Li2MnBr4 (Pmmm) by ML-r2SCAN+U+rVV10 shifted to the HSE06 gap -> refractive index n in the crystallographic c direction at λ = 589 nm 1.90
PaNb3Tl4O16 (#15) by ML-r2SCAN shifted to the HSE06 gap -> refractive index n in the crystallographic c direction at λ = 589 nm 2.40
Cd4BeSe5 (#82) by ML-r2SCAN+rVV10 shifted to the HSE06 gap -> refractive index n in the crystallographic c direction at λ = 589 nm 2.71
NaPaAs2 (#166) by ML-r2SCAN+rVV10 shifted to the HSE06 gap -> refractive index n in the crystallographic c direction at λ = 589 nm 3.66
Cu2ZnGeSe2S2 (P-1) by ML-r2SCAN shifted to the HSE06 gap -> refractive index n in the crystallographic c direction at λ = 589 nm 3.28
As2S3 (C2/m) by ML-r2SCAN+rVV10 shifted to the HSE06 gap -> refractive index n in the crystallographic c direction at λ = 589 nm 4.10
KCdLi3(CN)6 (P312) by ML-r2SCAN shifted to the HSE06 gap + spin-orbit coupling -> refractive index n in the crystallographic c direction at λ = 589 nm 1.62
KMnAs (#129) by ML-r2SCAN+rVV10 shifted to the HSE06 gap -> refractive index n in the crystallographic c direction at λ = 589 nm 2.97
BaZnOTe (#160) by ML-r2SCAN shifted to the HSE06 gap -> refractive index n in the crystallographic c direction at λ = 589 nm 2.22
CsMgAlF6 (Imma) by ML-r2SCAN shifted to the HSE06 gap + spin-orbit coupling -> refractive index n in the crystallographic c direction at λ = 589 nm 1.43
Ba2CuPbF8 (#63) by ML-r2SCAN shifted to the HSE06 gap -> refractive index n in the crystallographic c direction at λ = 589 nm 1.58
K2RbI3 (#71) by ML-r2SCAN+rVV10 shifted to the HSE06 gap -> refractive index n in the crystallographic c direction at λ = 589 nm 1.74
Ga4SnSe7 (#7) by ML-r2SCAN+rVV10 shifted to the HSE06 gap -> refractive index n in the crystallographic c direction at λ = 589 nm 2.86
NaLiPuCl6 (#163) by ML-r2SCAN+rVV10 shifted to the HSE06 gap -> refractive index n in the crystallographic c direction at λ = 589 nm 1.81
Ca2Sn(OH)8 (#14) by ML-r2SCAN+rVV10 shifted to the HSE06 gap -> refractive index n in the crystallographic c direction at λ = 589 nm 1.66
Tb3GaO6 (#36) by ML-r2SCAN shifted to the HSE06 gap -> refractive index n in the crystallographic c direction at λ = 589 nm 1.96
Cs2AuIF8 (Immm) by ML-r2SCAN shifted to the HSE06 gap -> refractive index n in the crystallographic c direction at λ = 589 nm 1.65
PbCeNp2O8 (I-4m2) by ML-r2SCAN shifted to the HSE06 gap -> refractive index n in the crystallographic c direction at λ = 589 nm 2.95
K2Se2 (P-62m) by ML-r2SCAN+rVV10 shifted to the HSE06 gap -> refractive index n in the crystallographic c direction at λ = 589 nm 2.37
SrNbVO6 (Pna21) by ML-r2SCAN shifted to the HSE06 gap -> refractive index n in the crystallographic c direction at λ = 589 nm 2.30
BaZnF4 (P21/c) by ML-r2SCAN shifted to the HSE06 gap -> refractive index n in the crystallographic c direction at λ = 589 nm 1.53
Fr3InP2 (Ibam) by ML-r2SCAN+rVV10 shifted to the HSE06 gap -> refractive index n in the crystallographic c direction at λ = 589 nm 3.25
Li2NbF6 (#164) by ML-r2SCAN shifted to the HSE06 gap -> refractive index n in the crystallographic c direction at λ = 589 nm 1.56
Mg3IrO6 (#148) by ML-r2SCAN shifted to the HSE06 gap -> refractive index n in the crystallographic c direction at λ = 589 nm 2.96
TlH3Cl4 (#121) by ML-r2SCAN+rVV10 shifted to the HSE06 gap -> refractive index n in the crystallographic c direction at λ = 589 nm 1.80
Cs2Be3SiSb4 (C222) by ML-r2SCAN+rVV10 shifted to the HSE06 gap -> refractive index n in the crystallographic c direction at λ = 589 nm 3.57
Na3La3Si2Se10 (P-4) by ML-r2SCAN shifted to the HSE06 gap -> refractive index n in the crystallographic c direction at λ = 589 nm 2.61
Ag2HgGeS4 (I-42m) by ML-r2SCAN shifted to the HSE06 gap -> refractive index n in the crystallographic c direction at λ = 589 nm 2.91
Rb3YNb2O8 (#2) by ML-r2SCAN shifted to the HSE06 gap -> refractive index n in the crystallographic c direction at λ = 589 nm 1.82
KHoS2 (R-3m) by ML-r2SCAN+rVV10 shifted to the HSE06 gap -> refractive index n in the crystallographic c direction at λ = 589 nm 2.15
BaSrVF6 (#163) by ML-r2SCAN+U shifted to the HSE06 gap -> refractive index n in the crystallographic c direction at λ = 589 nm 1.47
NdTiO3 (#185) by ML-r2SCAN+U shifted to the HSE06 gap -> refractive index n in the crystallographic c direction at λ = 589 nm 2.27